Formula; Space group; Functional; Bulk resistivity at room temperature [micro-ohm cm]
Ca3Pd4Si4Zn66Zr3; Pmmm; ML-r2SCAN; 31.2
Co6La12Sr; Im-3; ML-r2SCAN; 172
GaPdTm; P-62m; ML-PBEsol; 42.0
Ge3V5; P6_3/mcm; ML-PBEsol with spin–orbit coupling; 148
Bi2La4N; I4/mmm; ML-r2SCAN; 100
CsHf; Fd-3m; ML-r2SCAN; 64
B2Mn7NbS7; P1; ML-PBEsol; 208
BaMg2Si2; I4/mmm; ML-r2SCAN; 54
CoFeSb2; P6_3/mmc; ML-r2SCAN; 33.2
As14Cr2Nb15; Pm; ML-PBEsol with spin–orbit coupling; 125
BaPb; Cmcm; ML-r2SCAN; 70
Fe3Sb; P6_3/mmc; ML-PBEsol; 28.0
Mg4MnZn2Ge3Pd2; R3m; ML-r2SCAN; 27.3
Ir4Mg3Sn4; I-42m; ML-r2SCAN; 71
BBi6Ti10; P-31m; ML-PBEsol; 136
OTa; Pm-3m; ML-PBEsol with spin–orbit coupling; 19.2